Properties predicted by machine learning for materials that may not exist (not simulated directly).

[an ML model of a dielectric-dependent hybrid with spin–orbit coupling] PbZrO3/BiScO3, strained to GdScO3 (001) (remark: this method failed a lab check): conduction band discontinuity ΔEc (positive if higher in the second layer) = 0.20 eV
[ML-r2SCAN+rVV10 with HSE06 band edges] Zn(10-10)/CdTe(110) interface (remark: this method failed a lab check): n-type SBH = 0.34 eV
[ML-r2SCAN] Ca2Pd2Bi intermetallic (Fdd2), (010)-oriented surface: workfunction = 3.29 eV
[ML-r2SCAN] Li3Nb6MoH3O15 (P-1): CBM effective mass = 5.8 mₑ
[ML-HSE06] Rb2NiBr4 (Pnnm): predicted E_gap = 3.59 eV
[ML-r2SCAN] barium silver cadmium sulfide (Ba2Ag2Cd2S5) (C2/m): r2SCAN high-frequency relative permittivity = 5.91
[ML-r2SCAN+rVV10 with HSE06 band edges] PtF4(100)/SeO2(100) stack, fit 2: valence band discontinuity ΔEv (positive if higher in the film) = 0.12 eV
[ML-r2SCAN and r2SCAN+rVV10] KSH (P2_1/m): static dielectric constant = 5.74
[ML-r2SCAN with hybrid band edges] amorphous LuO0.33N0.78/GaN gate stack (remark: a learned potential made the glass; this method failed a lab check): conduction-band offset ΔEc (insulator relative to the semiconductor) = 0.33 eV
[ML-r2SCAN] Ru (P6_3/mmc), isolated Si impurity: solution enthalpy referenced to the pure solute element = -0.48 eV
[ML-r2SCAN] LiGa4Pt3 intermetallic (I4/mmm), (114)-oriented surface: workfunction = 4.39 eV
[ML-r2SCAN] Sr2Cu3O4F2 (P1) (remark: without LO-TO splitting): highest Γ-point phonon frequency = 632 cm-1